Predictions of a model fitted to DFT

| Compound | Functional | Formation energy [eV per atom] |
|---|---|---|
| PdF2-type zinc fluoride | ML-r²SCAN+U | -2.6 |